orthorhombic KCu₂NbSe₄ (Ama2, orthorhombic), N on the Se site
functional: ML-r2SCAN+rVV10 with HSE06 band edges
remark: further charges may be stable
ε(−/0) − Ev: 0.68 eV